tetragonal BaCo$_2$P$_2$ [I4/mmm] | ML-r²SCAN | phonon free energy at 100 K 38.0 meV per atom